Machine-learning estimates, not calculations

We ran ML-DFT-HSE06 on Sn on Si's site next to interstitial Na in beta-Si3N4 (P63/m) and found that its complex binding energy for Sn_Si[0] + Naᵢ[+1] -> (Sn_Si-Naᵢ)[+1] (positive if bound) is 0.14 eV.

When an oxygen–chlorine defect pair (O_Ge–Cl_Ge) in Ge is calculated with ML-estimated DFT-HSE06, the complex binding energy for Cl_Ge[+1] + O_Ge[0] -> (Cl_Ge-O_Ge)[+1] (positive if bound) is 2.88 eV.

When a carbon–beryllium defect pair (C_O–Be_Hf) in baddeleyite-type HfO₂ is calculated with estimated DFT-HSE06, the complex binding energy for Be_Hf[-2] + C_O[+2] -> (Be_Hf-C_O)[0] (positive if bound) is 3.34 eV.

We ran surrogate DFT-HSE06 on a tellurium–lanthanum defect pair (Te_F–La_Ca) in fluorite CaF₂ and found that its complex binding energy for EF = Ev + Eg/2 (positive if bound) is 0.97 eV.